Surrogate-model predictions for known or invented materials (not simulated directly):

[ML-r2SCAN + spin-orbit coupling] monoclinic C14H12BrNO4 (C2, no. 5): conduction-band spin splitting = 0 meV
[ML-r2SCAN] orthorhombic Yb3ReO7 (Amm2, no. 38): Debye temperature ΘD based on the mean phonon frequency ⟨ω⟩ = 611 K